Predictions of a model fitted to DFT

[ML-r2SCAN+rVV10 with HSE06 band edges] leiteite (ZnAs2O4), Sm_{Zn} (remark: further charges may be stable; 4f levels left out): transition level above valence band (+1/0) = 3.53 eV
[ML-r²SCAN] LaPd3Ga2 (space group P6/mmm): shear modulus = 55 GPa
[ML-r²SCAN] MgSnHgF8 (space group Fm-3m): estimated band gap = 3.55 eV
[ML-r2SCAN+rVV10 with HSE06 band edges] cubic CdTe(110) covered by rhombohedral KSmS2(10-14) (remark: 4f levels left out): valence offset (film less substrate) = -0.96 eV
[ML-r²SCAN] Ti4BRu2C (space group F-43m): formation energy = -0.66 eV/atom
[ML-r2SCAN with HSE06 band edges] InSbO4 (space group P2_1/c), substitutional vanadium on the In site (remark: further charges may be stable): transition level above valence band (+1/0) = 2.10 eV
[ML-r2SCAN+rVV10] amorphous Ge–Si–S (13 at.% Ge, 48 at.% Si and 39 at.% S) (remark: a learned potential made the glass): Young's modulus = 49.6 GPa
[ML-r²SCAN] ScCoNiGa (space group F-43m): estimated band gap = 0.00 eV